Values estimated by a neural network for materials that may not exist (not calculations)

- solid solution of hafnium in silver at a temperature of 450 K: ML-r²SCAN GB segregation free energy -0.12 eV
- Mn in an hcp Co matrix (T = 550 K): ML-r²SCAN GB segregation free energy -0.22 eV
- Ca in Cu at 800 K: ML-r²SCAN GB segregation free energy -1.33 eV
- Ga in Ti at 800 K: ML-r²SCAN GB segregation free energy -0.25 eV
- Zn in Ta at 850 K: ML-r²SCAN GB segregation free energy -0.81 eV
- solid solution of titanium in cobalt at a temperature of 700 K: ML-r²SCAN GB segregation free energy -0.35 eV
- solid solution of lithium in gold at a temperature of 750 K: ML-r²SCAN GB segregation free energy -0.08 eV
- solid solution of yttrium in tantalum at a temperature of 450 K: ML-r²SCAN GB segregation free energy -0.97 eV
- C in an hcp Co matrix (T = 800 K): ML-r²SCAN GB segregation free energy -0.54 eV
- Cd in Cu at 850 K: ML-r²SCAN GB segregation free energy -0.49 eV
- solid solution of zinc in silver at a temperature of 700 K: ML-r²SCAN GB segregation free energy -0.14 eV
- solid solution of gallium in titanium at a temperature of 400 K: ML-r²SCAN GB segregation free energy -0.23 eV
- solid solution of phosphorus in rhodium at a temperature of 400 K: ML-r²SCAN GB segregation free energy -1.52 eV
- solid solution of bismuth in copper at a temperature of 500 K: ML-r²SCAN GB segregation free energy -1.04 eV
- Zn in an hcp Co matrix (T = 450 K): ML-r²SCAN GB segregation free energy -0.13 eV
- solid solution of oxygen in aluminum at a temperature of 900 K: ML-r²SCAN GB segregation free energy -0.29 eV
- solid solution of lanthanum in titanium at a temperature of 750 K: ML-r²SCAN GB segregation free energy -0.42 eV
- Tl in Cu at 750 K: ML-r²SCAN GB segregation free energy -0.73 eV
- Br in Ag at 750 K: ML-r²SCAN GB segregation free energy -0.50 eV
- Ca in Ta at 450 K: ML-r²SCAN GB segregation free energy -1.19 eV
- solid solution of oxygen in nickel at a temperature of 800 K: ML-r²SCAN GB segregation free energy -1.28 eV
- solid solution of carbon in molybdenum at a temperature of 750 K: ML-r²SCAN GB segregation free energy -2.23 eV
- Sb in Ru at 400 K: ML-r²SCAN GB segregation free energy -0.82 eV
- solid solution of gallium in aluminum at a temperature of 550 K: ML-r²SCAN GB segregation free energy -0.23 eV
- H in Co at 650 K: ML-r²SCAN GB segregation free energy -0.21 eV
- solid solution of vanadium in titanium at a temperature of 900 K: ML-r²SCAN GB segregation free energy -0.24 eV
- solid solution of bismuth in ruthenium at a temperature of 900 K: ML-r²SCAN GB segregation free energy -1.02 eV
- Mn in an hcp Co matrix (T = 450 K): ML-r²SCAN GB segregation free energy -0.23 eV
- I in Ag at 550 K: ML-r²SCAN GB segregation free energy -0.64 eV
- In in Ru at 600 K: ML-r²SCAN GB segregation free energy -0.74 eV
- Nb in W at 550 K: ML-r²SCAN GB segregation free energy -0.34 eV